Estimates for ideal, clean interfaces

When SiSe2(100) covered by monoclinic MoO2(100) is calculated with surrogate r2SCAN+rVV10 (remark: this method failed a lab check: work of separation), the work of interfacial separation is 0.36 J m-2.

When PdCu3(100) covered by TaGe2(10-11) is calculated with surrogate r2SCAN+rVV10, the work of interfacial separation is 3.11 J m-2.

We ran surrogate r2SCAN+rVV10 on Zr(0001) on ZrO2(001) (baddeleyite structure) (remark: this method failed a lab check: a work of adhesion's change between two substrates) and found that its work of separation (WoS) is 2.73 J m-2.

We ran surrogate r2SCAN+rVV10 on NiS(11-20) covered by Ta3AlC2(0001) and found that its work of interfacial separation is 3.88 J m-2.

We ran surrogate r2SCAN+rVV10 on Au(111)/BN(110) (zinc blende structure) (remark: this method failed its lab check) and found that its work of separation (WoS) is 0.73 J m-2.

We ran surrogate r2SCAN+rVV10 on As2S3(010) covered by cubic GeTe(110) and found that its work of interfacial separation is 0.34 J m-2.

When P63/mmc NiAs(10-11) on Fm-3m RbBr(100) is calculated with surrogate r2SCAN+rVV10 (remark: this method failed a lab check: work of separation), the work of interfacial separation is 0.47 J m-2.

We ran surrogate r2SCAN+rVV10 on KCl(100) covered by SrHg(100) (remark: this method failed a lab check: work of separation) and found that its work of interfacial separation is 0.21 J m-2.

When AlGaAs2(100) [zincblende (110)] covered by TaC(100) is calculated with surrogate r2SCAN+rVV10 (remark: this method failed a lab check: work of separation), the work of interfacial separation is 1.02 J m-2.

When Pd(111) covered by CoAl(100) is calculated with surrogate r2SCAN+rVV10, the work of interfacial separation is 4.77 J m-2.

When Te2SO7(110) covered by NbB2(10-11) is calculated with surrogate r2SCAN+rVV10 (remark: this method failed a lab check: work of separation), the work of interfacial separation is 1.35 J m-2.

When Na3As(0001) covered by MoSe2(0001) is calculated with surrogate r2SCAN+rVV10, the work of interfacial separation is 0.4 J m-2.

We ran surrogate r2SCAN+rVV10 on Nb(110) covered by Ta2N(10-10) and found that its work of interfacial separation is 4.33 J m-2.

We ran surrogate r2SCAN+rVV10 on Rb2PtS2(001) covered by IrGe(011) (remark: this method failed a lab check: work of separation) and found that its work of interfacial separation is 0.57 J m-2.

When LiCl(100) covered by ThN(100) is calculated with surrogate r2SCAN+rVV10 (remark: this method failed a lab check: work of separation), the work of interfacial separation is 1.09 J m-2.

We ran surrogate r2SCAN+rVV10 on Ga(100) covered by TiGe2(010) and found that its work of interfacial separation is 1.68 J m-2.